Properties predicted by machine learning (not first-principles results)

Within ML-r2SCAN, trigonal V₂MgF₉(202̄3) (P3̄m1, trigonal) is found to have a γ_surf of 0.5 J m-2.